Machine-learning estimates, not calculations

θ-Al2O3, Ba_Al–C_i center
functional: estimated hybrid DFT (HSE06)
remark: shallow levels aren't counted
(+3/+2) level relative to the valence band maximum: 0.15 eV

4H-SiC, Ni_Si–Ti_Si center
functional: ML-estimated hybrid DFT (HSE06)
remark: shallow levels aren't counted
(0/-1) level relative to the valence band maximum: 1.04 eV

ferroelectric orthorhombic HfO2, Si_Hf–Co_i center
functional: surrogate hybrid DFT (HSE06)
remark: shallow levels aren't counted
(-2/-3) level relative to the valence band maximum: 5.35 eV

baddeleyite (ZrO2), Hf_Zr–K_i center
functional: ML-predicted hybrid DFT (HSE06)
remark: shallow levels aren't counted
(+1/-1) level relative to the valence band maximum: 5.09 eV

HfSiO4 (space group I41/amd), Cu on Si's site next to Cu on Si's site
functional: surrogate hybrid DFT (HSE06)
remark: shallow levels aren't counted
(-5/-6) level relative to the valence band maximum: 4.66 eV

rutile SnO2 (space group P42/mnm), N on O's site next to interstitial Cu
functional: surrogate hybrid DFT (HSE06)
remark: shallow levels aren't counted
(+1/0) level relative to the valence band maximum: 2.06 eV

2H-WSe2, F_Se–Fe_i center
functional: ML-predicted hybrid DFT (HSE06)
remark: shallow levels aren't counted
(+2/+1) level relative to the valence band maximum: 0.17 eV

MgO (space group Fm-3m), Ga_Mg–Mn_Mg center
functional: ML-estimated hybrid DFT (HSE06)
remark: shallow levels aren't counted
(+2/+1) level relative to the valence band maximum: 1.97 eV

zincblende GaAs (space group F-43m), Se_As–Si_Ga center
functional: ML-predicted hybrid DFT (HSE06)
remark: shallow levels aren't counted
(+2/0) level relative to the valence band maximum: 1.11 eV

ordered Hf0.5Zr0.5O2 (space group Pc), Ag_Hf–Cd_Hf center, ordered alloy phase
functional: ML-estimated hybrid DFT (HSE06)
remark: shallow levels aren't counted
(-2/-3) level relative to the valence band maximum: 1.51 eV

wurtzite ZnO (space group P63mc), N_O–K_i center
functional: ML-hybrid DFT (HSE06)
remark: shallow levels aren't counted
(+1/0) level relative to the valence band maximum: 0.85 eV

InGaZnO4 (space group P2/m), Ca_Zn–Na_In center, ordered alloy phase
functional: surrogate hybrid DFT (HSE06)
remark: shallow levels aren't counted
(-1/-2) level relative to the valence band maximum: 1.02 eV

rhombohedral LaAlO3, Fe_La–Y_La center
functional: ML-predicted hybrid DFT (HSE06)
remark: shallow levels aren't counted
(+2/+1) level relative to the valence band maximum: 0.28 eV

anatase TiO2, potassium incorporated on the titanium sublattice paired with arsenic incorporated on the oxygen sublattice
functional: ML-hybrid DFT (HSE06)
remark: shallow levels aren't counted
(0/-1) level relative to the valence band maximum: 2.76 eV

beta-Ga2O3, Ag_Ga–Ga_i center
functional: ML-estimated hybrid DFT (HSE06)
remark: shallow levels aren't counted
(+3/+2) level relative to the valence band maximum: 0.27 eV